Learned estimates of DFT results for known or invented materials (not simulated directly).

We ran ML-HSE on tetracalcium aluminoferrite (Pmc2_1) and found that its predicted band gap is 3.44 eV.